Estimated by a model fitted to DFT

Calculations on ZrGe(001) grown on PdTe₂(0001) with ML-r2SCAN+rVV10 yield a separation work of 1.7 J m⁻².

Calculations on Sr₃BiN(110) grown on FeP₂(010) with ML-r2SCAN+rVV10 yield a separation work of 1 J m⁻².

Calculations on InTe(111) grown on GdSb(100) with ML-r2SCAN+rVV10 yield a separation work of 0.9 J m⁻².

With ML-r2SCAN+rVV10, we obtain for YB₂(101̄0) grown on B₄C(010) (remark: this method failed a lab check: work of separation) a separation work of 4.8 J m⁻².

Calculations on cubic La(110) grown on NiF₂(110) with ML-r2SCAN+rVV10 (remark: this method failed a lab check: work of separation) yield a separation work of 1.1 J m⁻².

With ML-r2SCAN+rVV10, we obtain for TbZn(100) grown on Ir₂P(110) a separation work of 4.2 J m⁻².

Calculations on Co₂MnSn(111) grown on BaF₂(111) with ML-r2SCAN+rVV10 (remark: this method failed a lab check: work of separation) yield a separation work of 1.2 J m⁻².

Calculations on GaP(111)A grown on PbSe(111) with ML-r2SCAN+rVV10 yield a separation work of 0.7 J m⁻².

Calculations on Ga(111) grown on Ir₃Ge₇(110) with ML-r2SCAN+rVV10 yield a separation work of 2.1 J m⁻².

Calculations on tetragonal MoO₂(101) grown on TaN(112̄0) (P6̄m2) with ML-r2SCAN+rVV10 yield a separation work of 3.7 J m⁻².

With ML-r2SCAN+rVV10, we obtain for HfC(100) grown on RuO₂(100) a separation work of 2.1 J m⁻².

With ML-r2SCAN+rVV10, we obtain for LaMg₃(110) grown on ZrSi₂(021) a separation work of 2.4 J m⁻².